Surrogate-model predictions

Task: estimate the ML-estimated r2SCAN+rVV10 result for the rock salt-structured potassium bromide (110)/gold(001) interface (remark: this method failed a lab check: a work of adhesion's change between two substrates).
Answer: interface separation energy 0.5 J/m2

Task: estimate the ML-estimated r2SCAN+rVV10 result for Pbcn Mo2C(010) on P42/mnm RuO2(101).
Answer: work of separation per unit area 3.9 J/m2

Q: What does ML-estimated r2SCAN+rVV10 give for a P4/mmm manganese aluminum (001)/Fm-3m aluminum(111) junction?
A: The work of separation per unit area is 3.3 J/m2.

Q: What does ML-estimated r2SCAN+rVV10 give for a Fm-3m silver(100)/I4/m Ta4N5(100) junction?
A: The work of separation per unit area is 1.7 J/m2.